Properties predicted by machine learning (not simulated directly).

At the ML-HSE06 + SOC level, the junction between Ge and AlxGa1−xAs (x = 0.6875) (substrate: GaAs(001)) (remark: this method failed a lab check) shows a conduction band lineup (Al0.6875Ga0.3125As measured from Ge) of 0.2 eV.

At the ML-HSE06 + SOC level, the junction between Al0.375Ga0.625As0.875P0.125 and AlxGa1−xAs (x = 0.875) (substrate: In0.5Al0.5As(001)) (remark: this method failed a lab check) shows a conduction band lineup (Al0.875Ga0.125As measured from Al0.375Ga0.625As0.875P0.125) of 0.0 eV.

According to ML-HSE06 + SOC, CdS0.5625Se0.4375/InP on InP(001) (remark: this method failed a lab check) has a conduction band lineup (InP measured from CdS0.5625Se0.4375) of 0.3 eV.

At the ML-HSE06 + SOC level, the junction between InxGa1−xSb (x = 0.125) and InxAl1−xAs (x = 0.6875) (substrate: GaSb(110)) (remark: this method failed a lab check) shows a conduction band lineup (In0.6875Al0.3125As measured from In0.125Ga0.875Sb) of -0.6 eV.

According to ML-HSE06 + SOC, the junction between Si1−xGex (x = 0.75) and Si1−xGex (x = 0.03125) (substrate: Ge(001)) (remark: this method failed a lab check) has a conduction band lineup (Si0.96875Ge0.03125 measured from Si0.25Ge0.75) of -0.7 eV.

According to ML-HSE06 + SOC, the junction between InxAl1−xAs (x = 0.1875) and In0.875Ga0.125As0.8125Sb0.1875 (substrate: In0.5625Ga0.4375P(001)) (remark: this method failed a lab check) has a conduction band lineup (In0.875Ga0.125As0.8125Sb0.1875 measured from In0.1875Al0.8125As) of -0.8 eV.

According to ML-HSE06 + SOC, the junction between GaAs and In0.25Al0.75As0.3125P0.6875 (substrate: GaAs(001)) (remark: this method failed a lab check) has a conduction band lineup (In0.25Al0.75As0.3125P0.6875 measured from GaAs) of 0.0 eV.

At the ML-HSE06 + SOC level, the junction between Al0.625Ga0.375As0.125Sb0.875 and GaAs1−xSbx (x = 0.9375) (substrate: GaSb(001)) (remark: this method failed a lab check) shows a conduction band lineup (GaAs0.0625Sb0.9375 measured from Al0.625Ga0.375As0.125Sb0.875) of -0.5 eV.

According to ML-HSE06 + SOC, the junction between InxAl1−xAs (x = 0.75) and InxAl1−xAs (x = 0.3125) (substrate: InAs(001)) (remark: this method failed a lab check) has a conduction band lineup (In0.3125Al0.6875As measured from In0.75Al0.25As) of 0.6 eV.

According to ML-HSE06 + SOC, the junction between InAs and In0.3125Ga0.6875As0.9375P0.0625 (substrate: In0.5Al0.5As(001)) (remark: this method failed a lab check) has a conduction band lineup (In0.3125Ga0.6875As0.9375P0.0625 measured from InAs) of 0.2 eV.

At the ML-HSE06 + SOC level, the junction between AlxGa1−xSb (x = 0.5) and HgxZn1−xS (x = 0.3125) (substrate: GaAs(001)) (remark: this method failed a lab check) shows a conduction band lineup (Hg0.3125Zn0.6875S measured from Al0.5Ga0.5Sb) of -0.4 eV.

At the ML-HSE06 + SOC level, the junction between AlxGa1−xAs (x = 0.375) and InAs1−xPx (x = 0.75) (substrate: GaAs(001)) (remark: this method failed a lab check) shows a conduction band lineup (InAs0.25P0.75 measured from Al0.375Ga0.625As) of -0.6 eV.

At the ML-HSE06 + SOC level, In0.625Al0.0625Ga0.3125As/In0.625Al0.375As0.5625Sb0.4375 on InP(001) (remark: this method failed a lab check) shows a conduction band lineup (In0.625Al0.375As0.5625Sb0.4375 measured from In0.625Al0.0625Ga0.3125As) of 0.6 eV.

At the ML-HSE06 + SOC level, the junction between InxGa1−xAs (x = 0.4375) and ZnSe (substrate: GaAs(110)) (remark: this method failed a lab check) shows a conduction band lineup (ZnSe measured from In0.4375Ga0.5625As) of 0.4 eV.

According to ML-HSE06 + SOC, the junction between InxGa1−xAs (x = 0.75) and In0.4375Al0.375Ga0.1875As0.5P0.5 (substrate: In0.25Ga0.75As(110)) (remark: this method failed a lab check) has a conduction band lineup (In0.4375Al0.375Ga0.1875As0.5P0.5 measured from In0.75Ga0.25As) of 0.7 eV.

According to ML-HSE06 + SOC, In0.6875Al0.3125As/In0.4375Ga0.5625As on InP(110) (remark: this method failed a lab check) has a conduction band lineup (In0.4375Ga0.5625As measured from In0.6875Al0.3125As) of -0.3 eV.